At the ML-r²SCAN level, FGdO3Se [Pnma, orthorhombic] (at 300 K) shows a percent of lattice heat conduction due to interband phonon tunneling of 15.